Estimated by a model fitted to DFT

[ML-predicted HSE06] HfO2 [P21/c], Re atom at an interstitial site in charge state +3, monoclinic: hopping barrier for long-range diffusion = 3.25 eV